# Learned estimates of DFT results (not first-principles results)

Calculations on AgTlB2Se4 in I-4 with ML-r2SCAN meta-GGA yield a normal-incidence reflectance below the band gap of 0.238.
With ML-r2SCAN meta-GGA, we obtain for triclinic Sm2Cu(SO4)2(TeO3)2 in P-1 a normal-incidence reflectance below the band gap of 0.093.
Calculations on NpI3 in P63/m with ML-r2SCAN+rVV10 and HSE06 yield a normal-incidence reflectance below the band gap of 0.154.
Calculations on LaVO3 in P-1 with ML-r2SCAN+U and HSE06 yield a normal-incidence reflectance below the band gap of 0.145.
Calculations on monoclinic Sr2TbAgS4 in P2/m with ML-r2SCAN meta-GGA yield a normal-incidence reflectance below the band gap of 0.161.
Calculations on Sr4O4Se3 in Amm2 with ML-r2SCAN meta-GGA yield a normal-incidence reflectance below the band gap of 0.132.
With ML-r2SCAN and HSE06, we obtain for monoclinic AgCaF4 in C2/m a normal-incidence reflectance below the band gap of 0.0552.
With ML-r2SCAN meta-GGA, we obtain for KNaCuP in P21/m a normal-incidence reflectance below the band gap of 0.197.
With ML-HSE06 hybrid DFT, we obtain for monoclinic LiSbS in P21/c a normal-incidence reflectance below the band gap of 0.230.
Calculations on AgAl3O5 in Pna21 with ML-HSE06 hybrid DFT yield a normal-incidence reflectance below the band gap of 0.073.
Calculations on monoclinic Sn(BF4)2 in C2/m with ML-r2SCAN+rVV10 and HSE06 yield a normal-incidence reflectance below the band gap of 0.0443.
With ML-r2SCAN meta-GGA, we obtain for monoclinic CaMg2Ga2N4 in Cm a normal-incidence reflectance below the band gap of 0.157.